Machine-learning estimates, not calculations

* carbon (Fd3̄m, no. 227), Pt-C pair (Pt_C–Cᵢ): ML-predicted HSE06 binding energy Eb for (Pt_C–Cᵢ)⁰ formed from Pt_C⁰ + Cᵢ⁰ (positive means attraction) 4.2 eV
* monoclinic zirconium oxide, Lu-W pair (LuZr–WZr): estimated HSE06 binding energy Eb for (Lu_Zr–W_Zr)⁺ formed from Lu_Zr⁻ + W_Zr²⁺ (positive means attraction) 0.56 eV